Estimated by a model fitted to DFT

* bct In (110) deposited on body-centered cubic Na (110): ML-r2SCAN+rVV10 ideal work of separation 0.97 J/m2
* body-centered cubic W (110) deposited on body-centered cubic Ta (100): ML-r2SCAN+rVV10 ideal work of separation 5.15 J/m2
* C2/m Pt3Si(11-1) on Cmcm SrSn(010): ML-r2SCAN+rVV10 ideal work of separation 2.13 J/m2
* tetragonal InGaAs2 (001) [zincblende (100)] deposited on rhombohedral RbErO2 (0001): ML-r2SCAN+rVV10 ideal work of separation 0.37 J/m2